{"compound": "RbNaZnO₂", "space_group": "C2/c, #15", "method": "ML-r²SCAN shifted to the HSE06 gap", "direct optical absorption coefficient α at λ = 589 nm [per μm]": 0.0}
{"compound": "Cu₂SrIn₂S₅", "space_group": "Cm, #8", "method": "ML-r²SCAN shifted to the HSE06 gap", "direct optical absorption coefficient α at λ = 589 nm [per μm]": 5.7}
{"compound": "Sr₃Hf₂ZrPbO₁₀", "space_group": "C2, #5", "method": "ML-r²SCAN shifted to the HSE06 gap", "direct optical absorption coefficient α at λ = 589 nm [per μm]": 0.0}
{"compound": "EuAl8CdP9O37", "space_group": "R-3", "method": "ML-r²SCAN shifted to the HSE06 gap", "direct optical absorption coefficient α at λ = 589 nm [per μm]": 0.1}
{"compound": "Ba₂HgTe₂", "space_group": "P4/nmm, #129", "method": "ML-r²SCAN+rVV10 shifted to the HSE06 gap", "direct optical absorption coefficient α at λ = 589 nm [per μm]": 10.4}
{"compound": "AgThO(PO₄)", "space_group": "Cm, #8", "method": "ML-r²SCAN shifted to the HSE06 gap", "direct optical absorption coefficient α at λ = 589 nm [per μm]": 0.0}
{"compound": "Sr₃Na₂Bi₂O₅Se₂", "space_group": "I4/mmm, #139", "method": "ML-r²SCAN shifted to the HSE06 gap", "direct optical absorption coefficient α at λ = 589 nm [per μm]": 0.2}
{"compound": "monoclinic zirconium(IV) fluoride", "method": "ML-r²SCAN shifted to the HSE06 gap", "direct optical absorption coefficient α at λ = 589 nm [per μm]": 0.0}
{"compound": "CsAgS", "space_group": "P6₃/mmc, #194", "method": "ML-r²SCAN+rVV10 shifted to the HSE06 gap", "direct optical absorption coefficient α at λ = 589 nm [per μm]": 3.6}
{"compound": "Mg₆LaVO₈", "space_group": "P4/mmm, #123", "method": "ML-r²SCAN+U shifted to the HSE06 gap", "direct optical absorption coefficient α at λ = 589 nm [per μm]": 0.6}
{"compound": "LiNbSeO₆", "space_group": "R3, #146", "method": "ML-r²SCAN shifted to the HSE06 gap", "direct optical absorption coefficient α at λ = 589 nm [per μm]": 0.0}
{"compound": "LiUOBr₄", "space_group": "C2/m, #12", "method": "ML-r²SCAN+rVV10 shifted to the HSE06 gap", "direct optical absorption coefficient α at λ = 589 nm [per μm]": 0.0}
{"compound": "C16Na13N3O5S", "space_group": "P-1", "method": "ML-r²SCAN+rVV10 shifted to the HSE06 gap", "direct optical absorption coefficient α at λ = 589 nm [per μm]": 0.0}
{"compound": "InSeS", "space_group": "P21/c", "method": "ML-r²SCAN+rVV10 shifted to the HSE06 gap", "direct optical absorption coefficient α at λ = 589 nm [per μm]": 0.1}
{"compound": "Ca₃Mg₅Si₈O₂₄", "space_group": "P1, #1", "method": "ML-r²SCAN shifted to the HSE06 gap", "direct optical absorption coefficient α at λ = 589 nm [per μm]": 0.0}
{"compound": "ZrPoSe₄", "space_group": "C2/m, #12", "method": "ML-r²SCAN+rVV10 shifted to the HSE06 gap", "direct optical absorption coefficient α at λ = 589 nm [per μm]": 24.9}
{"compound": "LiAgZnSnTe4", "space_group": "I-4", "method": "ML-r²SCAN+rVV10 shifted to the HSE06 gap", "direct optical absorption coefficient α at λ = 589 nm [per μm]": 13.8}
{"compound": "Ag3CeF7", "space_group": "Cm", "method": "ML-r²SCAN shifted to the HSE06 gap", "direct optical absorption coefficient α at λ = 589 nm [per μm]": 0.0}
{"compound": "Rb₂USe₄", "space_group": "I4/mmm, #139", "method": "ML-r²SCAN shifted to the HSE06 gap + spin-orbit coupling", "direct optical absorption coefficient α at λ = 589 nm [per μm]": 21.3}
{"compound": "BaMg4H6Cl2O3", "space_group": "P2/m", "method": "ML-r²SCAN+rVV10 shifted to the HSE06 gap", "direct optical absorption coefficient α at λ = 589 nm [per μm]": 0.0}
{"compound": "Tc3SeBr7", "space_group": "P3m1", "method": "ML-r²SCAN+U+rVV10 shifted to the HSE06 gap", "direct optical absorption coefficient α at λ = 589 nm [per μm]": 8.3}
{"compound": "MgOsI₆", "space_group": "C2/m, #12", "method": "ML-r²SCAN+rVV10 shifted to the HSE06 gap", "direct optical absorption coefficient α at λ = 589 nm [per μm]": 14.8}
{"compound": "Fe₂MnBr₈", "space_group": "Cm, #8", "method": "ML-r²SCAN+U+rVV10 shifted to the HSE06 gap", "direct optical absorption coefficient α at λ = 589 nm [per μm]": 0.1}
{"compound": "AlMoBO₆", "space_group": "P3̄1c, #163", "method": "ML-r²SCAN shifted to the HSE06 gap", "direct optical absorption coefficient α at λ = 589 nm [per μm]": 0.0}